Surrogate-model predictions

- Pm-3n Nb3Sn(111)/P6_3/mmc Zr2InN(0001) interface: ML-predicted r2SCAN+rVV10 interfacial work of separation 3.46 J m⁻²
- Im-3m Fe(100) on Pm-3m RbGeI3(100): ML-predicted r2SCAN+rVV10 (remark: this method failed a lab check: work of separation) interfacial work of separation 1.26 J m⁻²
- P-6m2 TaN(11-20)/Im-3m Ta(110) interface: ML-predicted r2SCAN+rVV10 interfacial work of separation 4.43 J m⁻²
- Pm-3m Sc3InN(110) on Cmcm TaB(001): ML-predicted r2SCAN+rVV10 interfacial work of separation 2.97 J m⁻²
- Ir(001) on top of TiSi2(010) (C49 structure): ML-predicted r2SCAN+rVV10 (remark: this method has passed no lab check, and failed one on pairs that react) interfacial work of separation 5.18 J m⁻²
- Pm-3n W(110)/Fd-3m Lu2Ti2O7(110) interface: ML-predicted r2SCAN+rVV10 (remark: this method failed a lab check: work of separation) interfacial work of separation 1.99 J m⁻²
- P63/mcm Hf5Al3N(10-10) on Pm-3m LaCd(100): ML-predicted r2SCAN+rVV10 interfacial work of separation 2.35 J m⁻²
- Pmmn TaNi3(100)/P6_422 TaSi2(10-11) interface: ML-predicted r2SCAN+rVV10 interfacial work of separation 4.25 J m⁻²
- Bi(0001) on ZnO(11−20) (wurtzite structure): ML-predicted r2SCAN+rVV10 (remark: this method failed a lab check: a work of adhesion's change between two substrates) interfacial work of separation 0.53 J m⁻²
- Cmcm NiB(110)/Fd-3m TiW(100) [bcc (100)] interface: ML-predicted r2SCAN+rVV10 interfacial work of separation 4.75 J m⁻²
- I-4 Cu2ZnGeTe4(100) on Cmcm SnSe(010): ML-predicted r2SCAN+rVV10 interfacial work of separation 0.27 J m⁻²
- P4/mmm BaNb7O9(001)/Pm-3m TbMg(100) interface: ML-predicted r2SCAN+rVV10 interfacial work of separation 2.53 J m⁻²
- Fm-3m Pb(110)/R-3m Ba3P2O8(0001) interface: ML-predicted r2SCAN+rVV10 (remark: this method failed a lab check: work of separation) interfacial work of separation 0.37 J m⁻²
- P6_3/mmc Zr2InN(0001)/Fm-3m Pd(111) interface: ML-predicted r2SCAN+rVV10 interfacial work of separation 5.36 J m⁻²
- Fm-3m Fe3Al(100)/C2/c NdB3O6(10-1) interface: ML-predicted r2SCAN+rVV10 (remark: this method failed a lab check: work of separation) interfacial work of separation 1.09 J m⁻²
- Pm-3m ScRh3(110)/Fd-3m LaRu2(100) interface: ML-predicted r2SCAN+rVV10 interfacial work of separation 4.01 J m⁻²